Estimated by a model fitted to DFT

| formula | theory | remark | W_sep [J m⁻²] |
|---|---|---|---|
| L12 HfIr3 (100)/orthorhombic Ba2PdF6 (100) | surrogate r2SCAN+rVV10 | this method failed a lab check: work of separation | 1.8 |
| P63/mmc Ti3Al(0001) on Pm-3m SrTl(111) | surrogate r2SCAN+rVV10 | - | 2.36 |
| A15 Nb3Te (110)/tetragonal HfO2 (100) | surrogate r2SCAN+rVV10 | this method failed a lab check: work of separation | 2.35 |
| orthorhombic BaZnF4 (110)/trigonal BaMg2Sb2 (10-11) | surrogate r2SCAN+rVV10 | - | 0.87 |
| tetragonal ZrH2 (101)/rock-salt NdTe (100) | surrogate r2SCAN+rVV10 | - | 1.13 |
| P-6m2 NbN(10-10) on P6/mmm NbAu2(11-20) | surrogate r2SCAN+rVV10 | - | 2.37 |
| R-3m Sb2Te3(0001) on Pmna PdP2O6(210) | surrogate r2SCAN+rVV10 | - | 0.6 |
| Pnma Ru2Si(010) on Fd-3m LiGa(110) | surrogate r2SCAN+rVV10 | - | 3.04 |
| tetragonal YSi2 (001)/D03 Fe3Al (110) | surrogate r2SCAN+rVV10 | - | 3.16 |
| trigonal TiSe2 (0001)/B2 YAg (111) | surrogate r2SCAN+rVV10 | - | 2.04 |
| hexagonal Ti2AlC (0001)/cubic Co2MnSi (111) | surrogate r2SCAN+rVV10 | - | 4.76 |
| hexagonal PdTe (10-10)/hexagonal MnSb (10-10) | surrogate r2SCAN+rVV10 | - | 1.6 |
| cubic YPt3 (100)/cubic MgPd (110) | surrogate r2SCAN+rVV10 | - | 3.35 |
| orthorhombic RuB2 (001)/palmierite-type Ba3P2O8 (0001) | surrogate r2SCAN+rVV10 | this method failed a lab check: work of separation | 1.36 |
| tetragonal MoSi2 (001)/rock-salt ErAs (100) | surrogate r2SCAN+rVV10 | - | 1.61 |
| trigonal Sc2C (01-11)/monoclinic Ni5Ge3 (110) | surrogate r2SCAN+rVV10 | - | 2.98 |